A fitted model's guesses.

Task: estimate the ML-r2SCAN result for glassy Hf-Sn-O (cation ratio Hf:Sn = 77:23) (remark: a learned potential made the glass).
Answer: static dielectric constant 17.8

Task: estimate the ML-r2SCAN result for amorphous Sb11Ga9Se80 (remark: a learned potential made the glass).
Answer: static dielectric constant 14.1

Task: estimate the ML-r2SCAN result for glassy LaSiON (21 at.% La, 18.6 at.% Si, 44.1 at.% O and 16.3 at.% N) (remark: a learned potential made the glass).
Answer: static dielectric constant 17.6

Q: What does ML-r2SCAN give for amorphous Al52Hf48 oxynitride with 50% N (remark: a learned potential made the glass)?
A: The static dielectric constant is 16.6.